Values estimated by a neural network for materials that may not exist (not calculations)

Task: estimate the ML-r2SCAN meta-GGA result for an Ir5Co(111) slab (#123).
Answer: WF 5.4 eV

Q: What does ML-r2SCAN meta-GGA give for a ScNiY2(111) slab (#123)?
A: The WF is 3.2 eV.

Task: estimate the ML-r2SCAN+D4 result for a Zr5Pb3S(11-22) slab (#193).
Answer: WF 3.9 eV

Task: estimate the ML-r2SCAN meta-GGA result for the (0001) surface of ScTaNiAgGe (R-3m).
Answer: WF 3.7 eV

Q: What does ML-r2SCAN meta-GGA give for a Ge3Ni2Rh(0001) slab (#164)?
A: The WF is 4.8 eV.

Task: estimate the ML-r2SCAN meta-GGA result for the (11-20) surface of Mn2GaFe5C (P63/mmc).
Answer: WF 4.0 eV

Task: estimate the ML-GGA-PBEsol result for the (221) surface of Nb3In2 (P4/mbm).
Answer: WF 4.3 eV

Q: What does ML-r2SCAN meta-GGA give for a ScHf2AuN(001) slab (#123)?
A: The WF is 3.1 eV.

Q: What does ML-r2SCAN meta-GGA give for the (331) surface of Co2ScIn (Fm-3m)?
A: The WF is 3.8 eV.

Q: What does ML-r2SCAN+rVV10 give for the (201) surface of CdSnS (P21/m)?
A: The WF is 4.1 eV.

Task: estimate the ML-r2SCAN+rVV10 result for a SrCdCsTe2(10-14) slab (#166).
Answer: WF 2.7 eV

Task: estimate the ML-r2SCAN meta-GGA result for a Mo2AlSi2(011) slab (#71).
Answer: WF 4.5 eV

Q: What does ML-r2SCAN meta-GGA give for the (0001) surface of Y2MoAl3 (R-3m)?
A: The WF is 3.0 eV.

Q: What does ML-r2SCAN meta-GGA give for the (112) surface of Ba2CuOsS6 (I4/m)?
A: The WF is 4.9 eV.

Task: estimate the ML-r2SCAN meta-GGA result for a Mg2Pd3Zn4(131) slab (#12).
Answer: WF 4.3 eV

Task: estimate the ML-r2SCAN meta-GGA result for a La2YMg(112) slab (#139).
Answer: WF 3.2 eV